Estimates, from a fitted model

# ML-estimated band-gap energy [eV]; ML-estimated elastic modulus [GPa]; ML-estimated atomic volume Ω [Å³]; ML-estimated melting point [K]; ML-estimated coefficient of thermal expansion [10⁻⁶/K]
Mn<sub>2</sub>S<sub>6</sub>SbTl | 1.57 46.5 22.9 990 12.8
K3Li3MgTe4 | 2.93 28.7 30.3 1100 27.7
NaO<sub>6</sub>TaY<sub>2</sub> | 4.76 167 12.81 2200 10.3
Ag<sub>2</sub>BaGeS<sub>2</sub>Te<sub>2</sub> | 1.44 37.3 27.5 1100 14.9
TlIn<sub>0.85</sub>Lu<sub>0.15</sub>Se<sub>2</sub> | 1.55 38.4 27.9 1000 8.6
Ag<sub>0.8</sub>InZn<sub>0.2</sub>Se<sub>2</sub> | 1.28 42.2 26.4 1200 7.3
Ba<sub>2</sub>O<sub>6</sub>TaTm | 4.47 224 14.86 2900 7.2
Lu<sub>2</sub>O<sub>5</sub>Sn | 4.46 179 13.52 2400 7.7
ErVS2O8 | 2.70 85 12.54 1100 12.2
CrSe2 | 0.60 67 19.73 1300 11.1
CaGdAl<sub>0.96</sub>Ga<sub>0.04</sub>O<sub>4</sub> | 6.14 211 11.85 2100 10.0
BaZr<sub>0.75</sub>Y<sub>0.25</sub>O<sub>2.95</sub> | 4.89 211 15.24 2600 8.5
S<sub>3</sub>WYb | 0.55 110 19.32 1800 10.0
DyKRb<sub>2</sub>Se<sub>3</sub> | 2.56 26.7 35.1 1200 23.5
ZnS<sub>0.39</sub>Se<sub>0.61</sub> | 2.91 81 21.5 1700 7.7
B<sub>3</sub>LiN<sub>6</sub>Si<sub>2</sub> | 5.89 321 8.82 1700 5.3